- a-SiO2/a-HfO2 interface with Sc–W oxide interlayer (cation ratio 75:25): ML-DFT (r2SCAN) (remark: a learned potential made the glass; this method failed a lab check; the HfO2 is largely crystalline) threshold-voltage change (ΔVTH) -0.123 V
- Pmc21 AlInN2 (010) [wurtzite (10-10)] on top of Pnma CaSc2O4 (100): ML-r2SCAN+rVV10 with HSE06 band edges valence band offset Ev(AlInN2) − Ev(CaSc2O4) 0.91 eV
- P42/mnm RuO2 (100) on a Fm-3m La (100) substrate: ML-r2SCAN+rVV10 (remark: this method failed a lab check) work of separation 5.48 J/m^2
- Pa2IrAl3 (P63/mmc): ML-DFT (r2SCAN) rigidity modulus 79 GPa
- monoclinic SrGa2O4 (P21/c), Ga-on-Sr antisite defect: ML-hybrid DFT (HSE06) (remark: further charges may be stable) charge-state transition level (0/1-) referenced to the VBM 3.41 eV
- K2LiAlH6 (R-3m), interstitial Al: ML-r2SCAN with HSE06 band edges (remark: further charges may be stable) charge-state transition level (1+/0) referenced to the VBM 2.99 eV
- triclinic MnAlSiTe3S3 (P-1): ML-r2SCAN+rVV10 predicted E_gap 0.04 eV
- cubic Rb2PdBr6 (Fm-3m): ML-hybrid DFT (HSE06) high-frequency dielectric constant 4.43